README: all listed values are machine-learned estimates of what the stated method would give and should not be cited as calculations or measurements. Some random noise has been added.

For a system consisting of interstitial H next to interstitial W in zinc-blende AlAs (F-43m), the estimated HSE binding energy (positive if they attract) (between neutral defects) is 1.62 eV.
We report the estimated r²SCAN+rVV10 relaxed interfacial work of separation for the interface between Cr(110) and VN(110) containing O at a dose of 2.8e14 cm^-2 (remark: this method has passed no lab check, and failed one on pairs that react) as 3.18 J m-2.
Method: estimated r²SCAN+rVV10; property: separation energy per unit area (after relaxation, impurity kept on the side that minimizes the energy); structure: Sr(001) deposited over S at 8.7 atoms per nm² on Zr-terminated ZrB2(0001) (remark: this method has passed no lab check, and failed one on pairs that react); value: about 0.8 J m-2.
We consider Sr-terminated SrVO3(001) covered first with Cl at an areal density of 12.3 nm^-2 and then with Ga(010) (remark: not checked against measurements), for which the estimated r²SCAN relaxed separation work (lower of the values for leaving the impurity on the film or on the substrate) is 0.6 J m-2.
Estimated HSE E_bind for neutral pair from neutral constituents (positive = bound) for the zinc-rhenium pair (ZnSr–ReSr) in tetragonal O3SrTi (I4/mcm): 0.86 eV.
For the binding energy (positive if they attract) (between neutral defects) for Co on Si's site next to interstitial B in zinc-blende SiGe (F-43m, an ordered alloy), the estimated HSE value is 2.03 eV.
Turning to interstitial Mn next to interstitial S in HfSiO4 (I41/amd), the estimated HSE binding energy of the complex (positive if bound) for neutral defects amounts to about 3.92 eV.
In estimated HSE, the binding energy of the added interstitial associated with the Ni interstitial trapped by the dopant-decorated vacancy Si2V in diamond-cubic Ge (Fd$\bar{3}$m) (remark: all defects neutral) is 3.7 eV.
In this work, the total binding energy (fully separated minus clustered, neutral charge states throughout) for a vacancy whose nearest neighbours include two Se and two Bi in α-Ge at the estimated HSE level is about 7.5 eV.
Estimated HSE | Au at an interstitial site complexed with Ta substituting for Zn (Au(i)–Ta(Zn)) in cubic ZnS | E_bind for neutral defects (positive = bound) | 1.9 eV
Property: E_bind for neutral pair from neutral constituents (energy released on pairing); system: a substitutional tungsten atom neighboring a substitutional copper atom in diamond cubic Si; estimated HSE value: about 1.33 eV.
For the attachment energy (one extra neutral interstitial joining a neutral cluster, positive if bound) of a single Pt interstitial trapped by a vacancy decorated with four Zn on adjacent substitutional sites in diamond cubic Si (Fd-3m), estimated HSE yields 2.44 eV.
